{"compound": "amorphous Ti44Zr39Si17 oxide", "method": "ML-r²SCAN", "remark": "a learned potential made the glass", "static dielectric constant": 20}
{"compound": "amorphous Hf71Al19Ti10 oxide", "method": "ML-r²SCAN", "remark": "a learned potential made the glass", "static dielectric constant": 18}
{"compound": "amorphous La₄₀.₄Sc₂.₁O₄₄.₈N₁₂.₆", "method": "ML-r²SCAN", "remark": "a learned potential made the glass", "static dielectric constant": 27}
{"compound": "amorphous Ti63Sr37 oxide", "method": "ML-r²SCAN", "remark": "a learned potential made the glass", "static dielectric constant": 19}
{"compound": "amorphous InGeTe (atomic ratio In:Ge:Te = 31:20:49)", "method": "ML-r²SCAN", "remark": "a learned potential made the glass", "static dielectric constant": 27}
{"compound": "amorphous Ge₁₉Hf₁₄.₃O₆₆.₇", "method": "ML-r²SCAN", "remark": "a learned potential made the glass", "static dielectric constant": 11}
{"compound": "amorphous Zr₂₂K₁₄.₆Hf₄.₁O₅₉.₃", "method": "ML-r²SCAN", "remark": "a learned potential made the glass", "static dielectric constant": 16}
{"compound": "amorphous In₁₈.₂Si₁₀.₉Sn₇.₃O₆₃.₆", "method": "ML-r²SCAN", "remark": "a learned potential made the glass", "static dielectric constant": 12}
{"compound": "amorphous Si38As32Se30", "method": "ML-r²SCAN", "remark": "a learned potential made the glass", "static dielectric constant": 10}
{"compound": "amorphous SbTeS (atomic ratio Sb:Te:S = 33:13:54)", "method": "ML-r²SCAN", "remark": "a learned potential made the glass", "static dielectric constant": 25}
{"compound": "amorphous Y₃₅.₆B₄.₄O₆₀", "method": "ML-r²SCAN", "remark": "a learned potential made the glass", "static dielectric constant": 17}
{"compound": "amorphous Zn78Sn15In7 oxide", "method": "ML-r²SCAN", "remark": "a learned potential made the glass", "static dielectric constant": 14}
{"compound": "amorphous Ge₁₆.₂Al₁₁.₄B₉.₂O₆₃.₂", "method": "ML-r²SCAN", "remark": "a learned potential made the glass", "static dielectric constant": 6.2}
{"compound": "amorphous Ge₁₄.₃P₇Ga₆.₃Sn₅.₆O₆₆.₈", "method": "ML-r²SCAN", "remark": "a learned potential made the glass", "static dielectric constant": 7.4}
{"compound": "amorphous Te₂₁.₂Mg₁₁.₅Si₄.₅O₆₂.₈", "method": "ML-r²SCAN", "remark": "a learned potential made the glass", "static dielectric constant": 14}
{"compound": "amorphous Zr₂₃.₉Y₁₁.₃O₆₄.₈", "method": "ML-r²SCAN", "remark": "a learned potential made the glass", "static dielectric constant": 22}